| Formula | Symmetry | System | Method | Remark | Result |
|---|---|---|---|---|---|
| MgMo6S8 (11-20) | R-3 | - | ML-r²SCAN | - | r²SCAN ΔE_ads(H) 0.10 eV |
| P63mc CdS(10-10) on top of Pnma LaYO3(110), coincidence cell 3 | - | - | ML-r²SCAN+rVV10 | this method failed a lab check | interfacial work of separation 0.96 J m⁻² |
| RaIn2Te4 | Cccm | - | ML-r²SCAN and r²SCAN+rVV10 | - | optical dielectric constant 7.17 |
| crystalline Zr3HfN4 on amorphous SiO2 | - | - | ML-r²SCAN | a learned potential made the glass | unrelaxed work of separation 1.09 J m⁻² |
| a-Si0.53Al0.24Sr0.23O1.65 | - | - | ML-r²SCAN | a learned potential made the glass | dielectric constant κ (static) 6.97 |
| Zn3PCl3 | Pm | - | ML-r²SCAN+rVV10 | - | effective mass (holes) 0.51 m₀ |
| Y0.5Bi0.5ScO3/KNbO3 heterostructure on SrZr0.75Sn0.25O3(001) | - | - | an ML model of a dielectric-dependent hybrid + spin-orbit coupling | this method failed a lab check | ΔE_v (Y0.5Bi0.5ScO3 relative to KNbO3) 0.39 eV |
| amorphous zirconium barium aluminum oxynitride (Ba/(Zr+Ba+Al) = 0.21, Al/(Zr+Ba+Al) = 0.15, N/(N+O) = 0.36) | - | - | ML-r²SCAN+rVV10 | a learned potential made the glass | formation energy -2.76 eV atom⁻¹ |
| Sc2InB3 | P-3m1 | - | ML-r²SCAN | - | modulus of rigidity 91 GPa |
| a-La0.71Si0.16Zr0.13O1.65 | - | - | ML-r²SCAN with HSE06's shift | a learned potential made the glass; this method failed a lab check | predicted Tauc optical gap 5.30 eV |
| Lu2MoO6 | P212121 | Mg on Lu's site, in the growth that favours it most | ML-r²SCAN with HSE06 band edges | further charges may be stable | energy of defect formation with the Fermi level at the gap centre 1.03 eV |
| BaBiS2F | I4mm | - | ML-HSE06 with spin-orbit coupling | - | predicted band gap 1.16 eV |
| CoPS3 homobilayer | - | - | ML-r²SCAN+rVV10 | this method failed a lab check | work of adhesion 0.294 J m⁻² |
| crystalline AuMo on amorphous ZrO2 with 7 O/nm² between them | - | - | ML-r²SCAN | a learned potential made the glass | unrelaxed work of separation 2.76 J m⁻² |
| NbSi7O16 | P1 | - | ML-r²SCAN and HSE06 | - | optical dielectric constant 2.42 |
| P21/c Bi2O3(010) on F-43m InP(100) | - | - | ML-r²SCAN+rVV10 with HSE06 band edges | - | ΔE_v (Bi2O3 relative to InP) -1.19 eV |
| AsO5Cl | P1 | - | ML-HSE06 | - | predicted band gap 4.07 eV |
| I41/a HfGeO4(001)/Fm-3m MgO(100) heterojunction, coincidence cell 2 | - | - | ML-r²SCAN+rVV10 with HSE06 band edges | - | ΔE_v (HfGeO4 relative to MgO) -1.49 eV |
| SrLu4TiO9 | Fd-3m | - | ML-HSE06 | - | predicted band gap 4.76 eV |
| LiBi3O8 | Cmmm | - | ML-HSE06 with spin-orbit coupling | - | predicted band gap 0.46 eV |
| Ca2MgS3 | C2/m | sulfur on the magnesium site (S_Mg) | ML-r²SCAN with HSE06 band edges | further charges may be stable | E(-/0) - E_VBM 2.07 eV |
| KNiU2S4 (010) | Cmcm | - | ML-r²SCAN | - | E_surf 0.40 J m⁻² |
| I41/amd Sn(100) on Fm-3m Ag(110), fit 2 | - | - | ML-r²SCAN+rVV10 | this method failed a lab check | interfacial work of separation 1.58 J m⁻² |
| CuZnPS4 (114) | I-4 | - | ML-RPBE | - | carbon adsorption energy calculated with the RPBE functional 4.22 eV |